Rough figures, taken from calculations and perturbed at random

We ran approximate HSE06 on As on the N sublattice directly beside one S atom in place of a host N atom in wurtzite GaN and found that its transition level below conduction band (+2/+1) is 2.64 eV.